# ML estimates for materials that may not exist (not first-principles results)

Q: What does ML-r²SCAN give for an amorphous SiO2–HfO2 dielectric stack incorporating a layer of Mg–Rb–O with cation fractions of 50% Mg and 50% Rb (remark: a learned potential made the glass; this method failed a lab check; the HfO2 is largely crystalline)?
A: The threshold shift is -1.282 V.

Task: estimate the ML-r²SCAN result for an amorphous SiO2–HfO2 dielectric stack incorporating a layer of Be–Y–O with cation fractions of 50% Be and 50% Y (remark: a learned potential made the glass; this method failed a lab check; the HfO2 is largely crystalline).
Answer: threshold shift -0.192 V